Estimates for ideal, clean interfaces

With ML-r2SCAN+rVV10, we obtain for I4/mmm In (001)/I4/m Zr$_{5}$Te$_{4}$ (100) a work of separation of 1.1 J m-2.